ML-r2SCAN+rVV10 predicts that Ge44Te39Sb11Se6 glass (remark: a learned potential made the glass) has a formation energy of 0.06 eV/atom.
ML-r2SCAN+rVV10 predicts that trigonal AcIn2Sn8Bi4 in P3m1 has an estimated band gap of 0.00 eV.
ML-r2SCAN+rVV10 predicts that N8Si92 glass (2.137 g/cm3) (remark: a learned potential made the glass) has a formation energy of 0.17 eV/atom.
an ML model of a dielectric-dependent hybrid+SOC gives SrxCa1−xSnO3 (x = 0.5)/SrSnxTi1−xO3 (x = 0.5) on SrTiO3(001) (remark: this method failed a lab check) a hole barrier from the first layer into the second of -0.37 eV.
ML-HSE06+SOC predicts that GaP/In0.8125Ga0.1875As0.625P0.375 on In0.25Al0.75As(001) (remark: this method failed a lab check) has a hole barrier from the first layer into the second of -0.15 eV.
ML-r2SCAN+U predicts that orthorhombic GdZrO3 in Pnma (remark: without LO-TO splitting) has a top optical phonon of 633 cm-1.
ML-r2SCAN with HSE06's shift gives Te36Se27Ge21Si16 glass (remark: a learned potential made the glass; this method failed a lab check) an estimated Tauc gap of 0.96 eV.
ML-r2SCAN with HSE06 band edges predicts that a Si-on-Sr antisite defect in orthorhombic Sr3SiF10 in Cmcm (remark: further charges may be stable) has a transition level above valence band (0/-1) of 7.81 eV.
ML-r2SCAN gives orthorhombic Ta2Ni3S8 (001) in Pbam (from the bulk band edges) an ionization energy of 5.80 eV.
ML-HSE06+SOC predicts that In0.25Al0.5Ga0.25Sb/InxAl1−xAs (x = 0.8125) on GaSb(001) (remark: this method failed a lab check) has a hole barrier from the first layer into the second of 0.52 eV.
ML-r2SCAN with HSE06 band edges gives YPd3/diamond (110) (remark: this method failed a lab check) an electron barrier of 4.12 eV.
ML-r2SCAN+U gives orthorhombic SrCuPt2O6 in Cmmm a hole mass of 2.23 m_e.